Learned estimates of DFT results for possibly hypothetical materials (not simulated directly):

When AgAsO(PtO3)2(001) (P2/m, monoclinic) is calculated with ML-r2SCAN+rVV10, the γ_surf is 0.9 J/m².